These calculated values have been blurred a little, so none is exact.

Property: metastable transition level ε(4+/3+) measured down from the CBM; system: Cd_Ga–P_N in wurtzite gallium nitride (P63mc) (remark: Cd_Ga–P_N(+4) can rearrange into a lower defect; Cd_Ga–P_N(+4) may not be converged; Cd_Ga–P_N can rearrange into a lower defect); approximate HSE06 hybrid DFT value: about 2.39 eV.
For the binding energy E_b (F_O^{1-} + F_O^{1+} ⇌ (F_O–F_O)^{0}, positive if bound) for F on O's site next to F on O's site in Si2N2O (Cmc21), the approximate HSE06 hybrid DFT value is about 0.7 eV.
For Sr on La's site next to Sr on La's site in hexagonal La2O3 (P-3m1), the binding energy E_b (Sr_La^{1-} + Sr_La^{1-} ⇌ (Sr_La–Sr_La)^{2-}, positive if bound) expected from approximate HSE06 hybrid DFT is about 0.3 eV.
For Pm-3m NbO(100) on Imma BaAg2(011), the work of separation per unit area expected from approximate r²SCAN+rVV10 is 1.17 J/m^2.
Turning to the In0.375Al0.625P–GaP heterointerface, coherently strained to (001)-oriented GaP, the approximate HSE06 with spin–orbit coupling barrier height for holes going from the first layer to the second layer amounts to -0.29 eV.
In the case of Mn in Pt at 700 K, the grain boundary segregation energy for the lowest-energy site from approximate r2SCAN meta-GGA is -0.1 eV.
For the E(solute in Si) − E(solute in Si0.75Ge0.25) for the Si/Si0.75Ge0.25(001) heterostructure with Zn replacing an interfacial Ge or Si atom (1.66×10¹⁴ per cm²) (remark: the alloy is an ordered stand-in), the approximate r2SCAN meta-GGA value is 0.26 eV.
The entry for Zn substituting for Al, Ga or In at the In0.5Al0.5As/In0.5Ga0.5As(001) interface (1.44×10¹⁴ per cm²) records the approximate HSE06 hybrid DFT substitutional impurity energy on the gallium site in the bulk region of In0.5Ga0.5As, referenced to the principal interface site as 0.01 eV.
The approximate HSE06 with spin–orbit coupling number for the barrier height for electrons going from the first layer to the second layer of the Al0.625Ga0.375N–Al0.4375Ga0.5625N heterointerface, coherently strained to (0001)-oriented GaN is about -0.1 eV.
If approximate r2SCAN meta-GGA is used for Mg in place of Ga or In at the interface of In0.25Ga0.75As on GaAs(001) (1.56×10¹⁴ per cm²), the resulting segregation energy E_seg from the GaAs interior is -0.28 eV.
Entry for substitutional B on Si site 2 (2 Ti, 1 Ge and 2 Si neighbors) in the amorphous Ti0.33(Si,Ge)0.67 contact layer on Si0.5Ge0.5 (sample 2): approximate HSE06 with spin–orbit coupling segregation energy with respect to a bulk site = -0.8 eV.
At the approximate r2SCAN meta-GGA level, the activation energy for diffusion for Mg migration by the vacancy mechanism in Rh (Fm-3m, fcc, on Rh's site, paired with a vacancy of Rh) is about 3.98 eV.
The metastable transition level ε(3+/2+) measured down from the CBM obtained with approximate HSE06 hybrid DFT for C_Si–O_i in 4H-silicon carbide (remark: C_Si–O_i(+3) can rearrange into a lower defect; the host may rearrange around C_Si–O_i(+3); C_Si–O_i can rearrange into a lower defect) is 3.1 eV.
Within the approximate PBE0 approximation, the binding energy E_b (N_O^{1+} + N_O^{2+} ⇌ (N_O–N_O)^{3+}, positive if bound) for N on O's site next to N on O's site in cubic Sc2O3 (Ia-3) takes the value 3.74 eV.
With approximate r²SCAN+rVV10 with HSE06 band edges, the barrier height for holes going from the bottom layer to the top layer for the BiOCl/InOBr vdW heterojunction (remark: this method failed a lab check: barrier for holes) is 0.46 eV.
The value we adopt for the approximate PBE0 transition level ε(3+/2+) measured from the VBM of La on Al's site next to Si on Al's site in alpha-Al2O3 (R-3c) is about 0.7 eV.
System: a Σ9(221) boundary in iridium with its spacious atomic site left vacant; functional: approximate r²SCAN (VASP, on a learned potential's structure, cutoff ev: 450, mesh ang: 45); mean segregation energy ΔE_seg per point defect: about -1.37 eV.
As for Zn replacing Ga or In at the interface of In0.5Ga0.5As grown on InP(001) (1.43×10¹⁴ per cm²), the energy difference ΔE (Ga site in the 2nd In0.5Ga0.5As atomic plane minus main interfacial site) with approximate r2SCAN meta-GGA comes out at about 0.00 eV.
